Machine-learning estimates for possibly hypothetical materials (not calculations):

- YSe/AlGaSb2(001) interface: ML-r2SCAN meta-GGA specific interfacial energy 0.0 J/m2
- Sb(0001)/ML WSi2N4: ML-r2SCAN+rVV10 rigid work of separation 0.2 J/m2
- monoclinic Co3S2Cr3O16 (space group #8): ML-r2SCAN+U mh* 7 m_0
- YGe3(001) [Cmcm] on top of AlGa3N4(010) [Cm] [wurtzite (11-20)]: ML-r2SCAN+rVV10 (remark: this method failed a lab check) work of separation W_sep 1.6 J/m2
- Ba2YBiO6 (space group R-3): ML-r2SCAN meta-GGA static εr 24
- monoclinic Ta3Hf2Si4 (space group #14): ML-r2SCAN meta-GGA bulk modulus 198 GPa
- orthorhombic HgTeO2F2 (space group #63): ML-HSE06 hybrid DFT estimated band gap Eg 4.4 eV
- amorphous As-Se-Sb (32 at.% Se and 17 at.% Sb, balance As): ML-r2SCAN+rVV10 (remark: a learned potential made the glass) density (d) 4.9 g cm⁻³
- amorphous indium silicon oxide (In0.64Si0.36O1.68): ML-r2SCAN+rVV10 (remark: a learned potential made the glass) Young's modulus (Y) 91 GPa
- PbTe(110) [Fm-3m] on top of ZrN(100) [Fm-3m]: ML-r2SCAN+rVV10 (remark: this method failed a lab check) work of separation W_sep 1.1 J/m2
- NiAl/4H-SiC(000-1) interface: ML-r2SCAN with HSE06 band edges (remark: this method failed a lab check) Ec − EF at the interface 1.5 eV
- monoclinic Th2Er3Sr3Te2F19 (space group #15): ML-r2SCAN meta-GGA direction-averaged coefficient of linear thermal expansion (CLTE) at 300 K 16 10⁻⁶/K